Values estimated by a neural network for known or invented materials:

tetragonal Sn3Ir4La2As [P-4m2, No. 115] | ML-DFT-r2SCAN | abs. cross section per particle volume (small sphere in water, 400–700 nm): 17.3 μm²/μm³
tetragonal Au9Hg2Al6Sc3 [I4/mmm, No. 139] | ML-DFT-r2SCAN | abs. cross section per particle volume (small sphere in water, 400–700 nm): 16.9 μm²/μm³
monoclinic CaIn4Ni [C2/m, No. 12] | ML-DFT-r2SCAN | abs. cross section per particle volume (small sphere in water, 400–700 nm): 13.7 μm²/μm³
hexagonal CuHf5S3 [P63/mcm, No. 193] | ML-DFT-r2SCAN | abs. cross section per particle volume (small sphere in water, 400–700 nm): 16.6 μm²/μm³
AgSnIrS3 [Cmcm] | ML-DFT-r2SCAN | abs. cross section per particle volume (small sphere in water, 400–700 nm): 8.95 μm²/μm³
orthorhombic AuPd2Bi2Mg2 [Immm, No. 71] | ML-r2SCAN+rVV10 | abs. cross section per particle volume (small sphere in water, 400–700 nm): 17.5 μm²/μm³
Li3BiTe [P4/nmm] | ML-r2SCAN+rVV10 | abs. cross section per particle volume (small sphere in water, 400–700 nm): 29.1 μm²/μm³
cubic InIr4Sc3 [Im-3m, No. 229] | ML-DFT-r2SCAN | abs. cross section per particle volume (small sphere in water, 400–700 nm): 19.1 μm²/μm³
hexagonal Al3Cu2Dy [P6/mmm, No. 191] | ML-DFT-r2SCAN | abs. cross section per particle volume (small sphere in water, 400–700 nm): 11.8 μm²/μm³
tetragonal BiInMg6 [P4/mmm, No. 123] | ML-DFT-r2SCAN | abs. cross section per particle volume (small sphere in water, 400–700 nm): 9.3 μm²/μm³
Sr4Pd3Zn [Pmm2] | ML-DFT-r2SCAN | abs. cross section per particle volume (small sphere in water, 400–700 nm): 28.3 μm²/μm³
monoclinic Ag3PdGe [C2/m, No. 12] | ML-DFT-r2SCAN | abs. cross section per particle volume (small sphere in water, 400–700 nm): 21.1 μm²/μm³
YCuNiSnPd8 [R3m] | ML-DFT-r2SCAN | abs. cross section per particle volume (small sphere in water, 400–700 nm): 16.9 μm²/μm³
rhombohedral Pd8Mg4LaSr3 [R3m, No. 160] | ML-DFT-r2SCAN | abs. cross section per particle volume (small sphere in water, 400–700 nm): 27.1 μm²/μm³
SrPdZn2In [Imm2] | ML-DFT-r2SCAN | abs. cross section per particle volume (small sphere in water, 400–700 nm): 27.9 μm²/μm³
orthorhombic Pd2Ga2Zn2Mg [Pmm2, No. 25] | ML-DFT-r2SCAN | abs. cross section per particle volume (small sphere in water, 400–700 nm): 15.8 μm²/μm³
YPdAgSb2 [P4/nmm] | ML-DFT-r2SCAN | abs. cross section per particle volume (small sphere in water, 400–700 nm): 14.7 μm²/μm³
cubic AlMo2Zr [F-43m, No. 216] | ML-DFT-r2SCAN | abs. cross section per particle volume (small sphere in water, 400–700 nm): 10.1 μm²/μm³
monoclinic La2Cu2Y [C2/m, No. 12] | ML-DFT-r2SCAN | abs. cross section per particle volume (small sphere in water, 400–700 nm): 22.6 μm²/μm³
Tl2V3Zn6Ga21Pt6 [Fm-3m] | ML-DFT-r2SCAN | abs. cross section per particle volume (small sphere in water, 400–700 nm): 10.6 μm²/μm³
hexagonal InNdSb [P63/mmc, No. 194] | ML-DFT-r2SCAN | abs. cross section per particle volume (small sphere in water, 400–700 nm): 13.5 μm²/μm³
monoclinic Pd4NbMg [C2/m, No. 12] | ML-DFT-r2SCAN | abs. cross section per particle volume (small sphere in water, 400–700 nm): 11.9 μm²/μm³
monoclinic PdBi2NiSr [Pm, No. 6] | ML-DFT-r2SCAN | abs. cross section per particle volume (small sphere in water, 400–700 nm): 21.4 μm²/μm³
Cu3AuB3 [R-3] | ML-DFT-r2SCAN | abs. cross section per particle volume (small sphere in water, 400–700 nm): 16.8 μm²/μm³
Ru4In3B2 [P4/mmm] | ML-DFT-r2SCAN | abs. cross section per particle volume (small sphere in water, 400–700 nm): 13.1 μm²/μm³
tetragonal Sn2NiMgBa [P4/nmm, No. 129] | ML-DFT-r2SCAN | abs. cross section per particle volume (small sphere in water, 400–700 nm): 17.9 μm²/μm³
Pd8Ti2In [C2/m] | ML-DFT-r2SCAN | abs. cross section per particle volume (small sphere in water, 400–700 nm): 11.1 μm²/μm³
monoclinic Zr6C2O3As [C2/m, No. 12] | ML-DFT-r2SCAN | abs. cross section per particle volume (small sphere in water, 400–700 nm): 27.0 μm²/μm³
orthorhombic Cu5RhTi2 [Pbam, No. 55] | ML-DFT-r2SCAN | abs. cross section per particle volume (small sphere in water, 400–700 nm): 11.1 μm²/μm³
monoclinic Ta44TiB90 [C2/m, No. 12] | ML-DFT-r2SCAN | abs. cross section per particle volume (small sphere in water, 400–700 nm): 17.9 μm²/μm³
monoclinic Ti2Pd8Ta [C2/m, No. 12] | ML-DFT-r2SCAN | abs. cross section per particle volume (small sphere in water, 400–700 nm): 9.3 μm²/μm³
cubic Ga12PtTb4 [Im-3m, No. 229] | ML-DFT-r2SCAN | abs. cross section per particle volume (small sphere in water, 400–700 nm): 11.2 μm²/μm³